Output of a DFT surrogate

crystal  symmetry  method  remark  result
KTaO3/La0.5Bi0.5ScO3 heterojunction, pseudomorphic on KNbO3(001)  -  an ML model of a dielectric-dependent hybrid + SOC  this method failed a lab check  hole barrier from the first layer into the second -0.94 eV
Th2GaFePt2Se10Cl2  P2_12_12_1, no. 19  ML-r2SCAN+rVV10  -  predicted band gap 0.70 eV